Estimated by a model fitted to DFT

Q: What does surrogate r²SCAN+rVV10 give for Ba2ZnAs2(010) (Ibam)/GaPO4(10-12) (P3121)?
A: The work of separation per unit area is 1.28 J/m².